Estimates, from a fitted model

Columns: ML-estimated band gap [electron volts]; ML-estimated shear modulus [GPa]; ML-estimated highest phonon frequency [cm⁻¹]; ML-estimated enthalpy of formation [eV per atom]
Tl₂WCl₆ (thallium tungsten chloride) | 1.81 9.2 348 -1.13
Rb₃Pr₃S₁₆As₄ | 2.35 12.6 442 -1.11
Rb₂NaTbCl₆ (rubidium sodium terbium chloride) | 6.56 10.6 277 -2.44
RbEuMo₂O₈ (rubidium europium molybdenum oxide) | 3.29 25.3 950 -2.53
Hg3I8K2 | 2.54 5.4 190 -0.72
K₂SbAgSe₄ | 1.61 8.6 245 -0.68
PbCl₀.₀₈Br₁.₉₂ | 3.74 7.9 161 -0.98
Na₂TiGe₄O₁₁ | 3.79 43.0 940 -2.21
ZnBi₂MoO₇ (zinc bismuth molybdenum oxide) | 2.90 32.1 882 -1.66
MgLa₂HfS₅.₁O₀.₉ | 2.31 40.1 470 -2.37
AlS₉SbTb₄ | 2.22 31.8 440 -1.81
Na₅IO₆ | 3.44 34.4 620 -1.52
La₂Ta₃N₇ (lanthanum tantalum nitride) (space group C2/c, monoclinic) | 1.41 107 836 -1.46
Co₀.₇Fe₀.₃Sb₃ (cobalt iron antimonide) | 0.14 61 271 -0.12
Tm₂Ni₄H₆Cl₂O₉ | 3.42 35.1 2642 -1.78
Tl2Sn0.2Te0.8Cl6 | 2.59 8.2 310 -0.93
Cs₀.₀₆Na₀.₉₄Br (cesium sodium bromide) | 6.87 10.9 148 -1.88
In₀.₈₃Ga₀.₁₇Sb (indium gallium antimonide) (space group F4̄3m, cubic) | 0.23 23.6 203 -0.15
In₁.₉₉Sn₀.₀₁S₃ (indium tin sulfide) | 2.13 21.9 363 -0.73
SrTeH4O6 | 4.28 24.1 2524 -1.55
Cd₂TeSe | 1.44 15.1 177 -0.60
LiIn(GeS3)2 | 3.03 17.0 469 -0.73
PrAgSe₂ (praseodymium silver selenide) (space group I4̄2d, tetragonal) | 1.55 24.2 184 -1.41
NaEuPSe₄ | 2.01 12.0 404 -1.11
Zn₂TeOsO₇ | 2.67 29.3 885 -1.39
Sn₀.₁₃Ca₀.₈₇Se (tin calcium selenide) | 2.65 32.2 216 -2.00
MgPK₃ (space group R3̄, rhombohedral) | 1.17 6.3 276 -0.33
Hg₃As₃ClO₉ | 3.04 23.2 895 -1.11
Sc3GaS6 | 2.21 35.5 399 -1.86
Cu0.42Bi1.94Ca0.06Se3 | 0.65 17.0 185 -0.37
Mg(SbSe2)2 | 1.03 14.5 261 -0.58
Cs₆Ag₆Ge₃As₂Se₁₅ | 1.71 10.3 301 -0.65